compound  symmetry  theory  result
Ba₂GeSe₄  P2₁/m, no. 11  ML-r2SCAN+rVV10  conduction-band density-of-states effective mass 1.03 mₑ
Ba₂MgSbAs  Cmc2₁, no. 36  ML-r2SCAN and r2SCAN+rVV10  ionic permittivity 7.1
CaNi3V2O8(OH)2  Pmna  ML-r2SCAN+U  elastic constant C11 175 GPa
ZrAgInGa  Pmmm  ML-r²SCAN  Young's modulus 134 GPa
Ni₂(AsO₄)Cl  P2₁/m, no. 11  ML-r2SCAN+U and HSE06  highest polar longitudinal optical phonon frequency 953 cm⁻¹
Sr₂Mg₄RhSn₃  P4̄m2, no. 115  ML-r²SCAN  Im ε_inter at ħω = 1.5 eV 12.2
Rb₃Tl₂Cl₃Br₂  I4/mmm, no. 139  ML-r2SCAN+rVV10 shifted to the HSE06 gap  direct absorption onset at α = 1 μm⁻¹ 4.27 eV
Y14Zr7Cr2Te6Rh4  R3m  ML-r²SCAN  volume-specific absorption cross-section σ_abs/V of a small sphere in H₂O (400–700 nm) 15.9 μm²/μm³
C7H4AgClO2S2  P21/c  ML-r2SCAN+rVV10  estimated change in the smallest direct energy gap per unit volumetric strain 1.23 eV
IrRh₃Zn₄  P4/mmm, no. 123  ML-r²SCAN  Young's modulus 222 GPa
NbCu₈Bi₇  Cmcm, no. 63  ML-PBEsol  N(E_F) 0.428 per eV per atom
TbNiSb₂  P4/mmm, no. 123  ML-r²SCAN  N(E_F) 0.544 per eV per atom